Q: What does ML-r2SCAN give for Sr8MgAg2 [#12]?
A: The ΔH_f is -0.06 eV/atom.

Task: estimate the ML-r2SCAN+U+rVV10 result for belloite (Cu(OH)Cl).
Answer: ΔH_f -0.91 eV/atom

Q: What does ML-r2SCAN+rVV10 give for K3GaSe3 [#14]?
A: The ΔH_f is -1.26 eV/atom.

Task: estimate the ML-r2SCAN+rVV10 result for Cs3AgTe2 [#14].
Answer: ΔH_f -0.96 eV/atom

Task: estimate the ML-r2SCAN+rVV10 result for Sm5S3Br4F5 [P3].
Answer: ΔH_f -3.22 eV/atom

Task: estimate the ML-r2SCAN+rVV10 result for SrHf(BO3)2 [#148].
Answer: ΔH_f -3.26 eV/atom

Q: What does ML-r2SCAN give for Ni8GaB2 [#12]?
A: The ΔH_f is -0.22 eV/atom.

Q: What does ML-r2SCAN give for Pd2B [P42/mnm]?
A: The ΔH_f is -0.16 eV/atom.